Q: What does ML-r²SCAN give for neutral V_Te in ordered GaTe0.5Se0.5 [No. 160] (tellurium chemical potential at its upper limit)?
A: The formation energy is 2.4 eV.

Task: estimate the ML-r2SCAN+rVV10 with HSE06 band edges result for Re(0001)/LiYF4(101).
Answer: electron barrier 4.2 eV

Q: What does ML-PBEsol give for Al2La4O [No. 139]?
A: The phonon-limited resistivity at 300 K is 106 μΩ cm.

Task: estimate the ML-r2SCAN+rVV10 result for Ga2MgSe4 [No. 10].
Answer: bulk modulus 38 GPa

Q: What does ML-r2SCAN+rVV10 with HSE06 band edges give for Pt(111) on Mg-ended KMgF3(001) (cubic perovskite structure)?
A: The electron barrier is 5.7 eV.

Q: What does ML-r²SCAN give for a neutral Cd vacancy in CdBe3Se4 [P-43m] (Cd-rich)?
A: The formation energy is 3.1 eV.

Task: estimate the ML-r2SCAN+rVV10 result for HfTa5Zn6 [Immm].
Answer: shear modulus 60 GPa

Q: What does ML-r2SCAN+D3 give for amorphous Sb20As12S68 (remark: a learned potential made the glass)?
A: The predicted gap without tail states is 1.7 eV.

Task: estimate the ML-r2SCAN and HSE06 result for VS3O9 [Cc].
Answer: static dielectric constant 5.5

Q: What does ML-r²SCAN give for N2VW [No. 187]?
A: The formation energy is -0.8 eV/atom.

Task: estimate the ML-r²SCAN result for Li-doped Al at 450 K.
Answer: free energy of segregation to grain boundaries -0.2 eV

Task: estimate the ML-r²SCAN result for SrAu11Sn [C2/m].
Answer: plasma frequency 4.8 eV

Task: estimate the ML-r2SCAN+rVV10 with HSE06 band edges result for Co(0001) on CaWO4(112) (scheelite structure).
Answer: electron barrier 1.4 eV

Task: estimate the ML-r²SCAN result for the CuNb2Si2(015) surface [No. 71].
Answer: work function 4.4 eV

Task: estimate the ML model of a dielectric-dependent hybrid + spin-orbit coupling result for La0.5Y0.5ScO3/BaTiO3 on CaSnTe3(001) (remark: this method failed a lab check).
Answer: hole barrier from the first layer into the second -0.3 eV

Task: estimate the ML-r²SCAN result for ordered Hf0.5Ti0.5AgSn2 [No. 99].
Answer: formation energy -0.1 eV/atom

Q: What does ML-HSE06 + spin-orbit coupling give for Al0.5625Ga0.4375As/Al0.0625Ga0.9375As on GaAs(001) (remark: this method failed a lab check)?
A: The electron barrier from the first layer into the second is -0.3 eV.

Q: What does ML-r²SCAN give for BiCl8Sb [No. 3]?
A: The bulk modulus is 8 GPa.

Q: What does ML-r²SCAN give for the KO6VY2(201) surface [No. 12] (from the bulk band edges)?
A: The ionization energy is 6.1 eV.

Task: estimate the ML-r²SCAN result for Al2LaO6Tm [No. 15].
Answer: bulk modulus 139 GPa

Q: What does ML-HSEsol give for ordered AgGaTe0.0625SeS0.9375 [No. 1]?
A: The formation energy is -0.6 eV/atom.

Q: What does ML-r²SCAN give for Mn10Rh3Sn3Zr4 [No. 160]?
A: The predicted band gap is 0.0 eV.

Task: estimate the ML-GW (G0W0@r2SCAN) result for La2N4SrTh [No. 42].
Answer: predicted band gap 1.6 eV

Q: What does ML-r²SCAN give for RuB2/Si(100), with interfacial Te?
A: The interface energy is 1.3 J/m².

Task: estimate the ML-r²SCAN result for AgCs2P [No. 63].
Answer: mean electron effective mass 0.4 m_e

Q: What does ML-r2SCAN+rVV10 give for the InP(100) surface [No. 136]?
A: The ionization energy is 5.5 eV.

Task: estimate the ML-r²SCAN result for PdNiAl [P4/nmm].
Answer: formation energy -0.6 eV/atom

Task: estimate the ML-r2SCAN+U result for TaWO6 [R-3] (remark: without LO-TO splitting).
Answer: highest zone-center phonon frequency 994 cm-1

Q: What does ML-r²SCAN give for C2MoSc [No. 166]?
A: The phonon-limited resistivity at 300 K is 76 μΩ cm.

Task: estimate the ML-r²SCAN result for Ga2PTi6 [No. 189].
Answer: shear modulus 83 GPa

Task: estimate the ML-r2SCAN with HSE06 band edges result for RhPb/3C-SiC(100) (remark: this method failed a lab check).
Answer: electron barrier 0.8 eV

Q: What does ML-r²SCAN give for neutral V_Cu in CuS5Sr2Ta [No. 36] (copper chemical potential at its upper limit)?
A: The formation energy is 0.9 eV.